Machine-learning estimates for known or invented materials:

Fe0.53Ba0.19Co0.18In0.1 glass / ML-DFT-r2SCAN (remark: a learned potential made the glass; the modulus is about 15% above a fully relaxed glass's) / Young's modulus: 49.5 GPa
amorphous Sb39Ge23Te15Se23 / ML-r2SCAN+rVV10 (remark: a learned potential made the glass) / Young's modulus: 28.2 GPa
amorphous Hf0.74Ba0.22Al0.04O1.76 / ML-r2SCAN+rVV10 (remark: a learned potential made the glass) / Young's modulus: 104 GPa
amorphous Al0.7La0.21Ti0.09O1.545 / ML-r2SCAN+rVV10 (remark: a learned potential made the glass) / Young's modulus: 119 GPa
amorphous Hf0.04Te0.51Se0.45 / ML-r2SCAN+rVV10 (remark: a learned potential made the glass) / Young's modulus: 17.9 GPa
amorphous La0.52Y0.48O1.5 / ML-r2SCAN+rVV10 (remark: a learned potential made the glass) / Young's modulus: 88 GPa
amorphous Al0.73La0.2Nb0.07O1.57 / ML-r2SCAN+rVV10 (remark: a learned potential made the glass) / Young's modulus: 119 GPa
amorphous Hf48W28Ge24 oxide / ML-r2SCAN+rVV10 (remark: a learned potential made the glass) / Young's modulus: 70 GPa
Fe0.65Si0.13B0.22 glass / ML-DFT-r2SCAN (remark: a learned potential made the glass; the modulus is about 15% above a fully relaxed glass's) / Young's modulus: 188 GPa
amorphous Mg32In31Zn29Si8 oxide / ML-r2SCAN+rVV10 (remark: a learned potential made the glass) / Young's modulus: 106 GPa
Fe0.58Zr0.22Ni0.15B0.05 glass / ML-DFT-r2SCAN (remark: a learned potential made the glass; the modulus is about 15% above a fully relaxed glass's) / Young's modulus: 116 GPa
amorphous Co88Ta6Zr6 / ML-DFT-r2SCAN (remark: a learned potential made the glass; the modulus is about 15% above a fully relaxed glass's) / Young's modulus: 156 GPa
amorphous Sr0.56Hf0.44O1.44 / ML-r2SCAN+rVV10 (remark: a learned potential made the glass) / Young's modulus: 78 GPa
amorphous Al0.32Se0.52S0.16 / ML-r2SCAN+rVV10 (remark: a learned potential made the glass) / Young's modulus: 30.3 GPa
amorphous Sn0.63Al0.19Zn0.14Ga0.04O1.745 / ML-r2SCAN+rVV10 (remark: a learned potential made the glass) / Young's modulus: 132 GPa
melt-quenched amorphous 88.7Al2O3-11.3ZrO2 (mol%) / ML-r2SCAN+rVV10 (remark: a learned potential made the glass) / Young's modulus: 162 GPa
amorphous Nb0.67Ti0.2In0.07Si0.06O2.3 / ML-r2SCAN+rVV10 (remark: a learned potential made the glass) / Young's modulus: 76 GPa
amorphous Si35Sb19Te46 / ML-r2SCAN+rVV10 (remark: a learned potential made the glass) / Young's modulus: 25.4 GPa
Fe0.8Sc0.06B0.14 glass / ML-DFT-r2SCAN (remark: a learned potential made the glass; the modulus is about 15% above a fully relaxed glass's) / Young's modulus: 145 GPa
Zn0.46Ta0.42Ni0.12 glass / ML-DFT-r2SCAN (remark: a learned potential made the glass; the modulus is about 15% above a fully relaxed glass's) / Young's modulus: 127 GPa
amorphous P0.63Te0.17Se0.2 / ML-r2SCAN+rVV10 (remark: a learned potential made the glass) / Young's modulus: 21.9 GPa
amorphous silicon aluminum boron oxynitride (Al/(Si+Al+B) = 0.23, B/(Si+Al+B) = 0.09, N/(N+O) = 0.14) / ML-r2SCAN+rVV10 (remark: a learned potential made the glass) / Young's modulus: 90 GPa
amorphous C48H52 at 2.229 g/cm³ / ML-r2SCAN+rVV10 (remark: a learned potential made the glass) / Young's modulus: 276 GPa
amorphous Sb10Se65S25 / ML-r2SCAN+rVV10 (remark: a learned potential made the glass) / Young's modulus: 12.4 GPa
amorphous In0.17Ge0.57Se0.26 / ML-r2SCAN+rVV10 (remark: a learned potential made the glass) / Young's modulus: 55 GPa
amorphous Al0.32Hf0.25Sr0.22Y0.21O1.515 / ML-r2SCAN+rVV10 (remark: a learned potential made the glass) / Young's modulus: 104 GPa
Zr0.48W0.47Ni0.05 glass / ML-DFT-r2SCAN (remark: a learned potential made the glass; the modulus is about 15% above a fully relaxed glass's) / Young's modulus: 105 GPa
amorphous Zn0.77Ti0.13Ge0.1O1.23 / ML-r2SCAN+rVV10 (remark: a learned potential made the glass) / Young's modulus: 92 GPa
amorphous Al11Sb7Te51S31 / ML-r2SCAN+rVV10 (remark: a learned potential made the glass) / Young's modulus: 21.9 GPa
amorphous Si0.58La0.35B0.07O1.79 / ML-r2SCAN+rVV10 (remark: a learned potential made the glass) / Young's modulus: 69 GPa
amorphous Si0.85P0.03N0.12 (ρ = 2.589 g/cm³) / ML-r2SCAN+rVV10 (remark: a learned potential made the glass) / Young's modulus: 135 GPa
amorphous Co54Fe39P7 / ML-DFT-r2SCAN (remark: a learned potential made the glass; the modulus is about 15% above a fully relaxed glass's) / Young's modulus: 156 GPa